Properties predicted by machine learning for real and hypothetical materials:

Calculations on Sr3Ni2Cr4 (space group C2/m, monoclinic) with ML-DFT-r2SCAN yield an A_U of 0.98.
Calculations on CaMoF5 (space group C2/c, monoclinic) with ML-r2SCAN+U+rVV10 yield an A_U of 9.1.